crystal & space group & system & method & remark & result \\
\hline
a-Ge$_{0.19}$As$_{0.34}$Se$_{0.17}$S$_{0.3}$ & - & - & ML-r2SCAN+D3 & a learned potential made the glass & energy of formation per atom -0.09 eV per atom \\
tetragonal Ir$_{3}$Si(101) on a trigonal Sb$_{2}$Te(0001) substrate & - & - & ML-r2SCAN+rVV10 & this method failed a lab check & W$_{sep}$ 2.07 J/m^2 \\
SrCa3P8Pt4O32 & C2/m & at 300 K & ML-DFT-r2SCAN & - & isotopically pure lattice thermal conductivity 2.53 W/m-K \\
Ga$_{0.5}$Al$_{0.5}$As/In$_{0.25}$Al$_{0.75}$As$_{0.25}$P$_{0.75}$, (001) orientation, at the in-plane lattice constant of AlAs$_{0.875}$P$_{0.125}$ & - & - & ML-HSE06 + spin-orbit coupling & this method failed a lab check & CBM of In$_{0.25}$Al$_{0.75}$As$_{0.25}$P$_{0.75}$ relative to Al$_{0.5}$Ga$_{0.5}$As -0.36 eV \\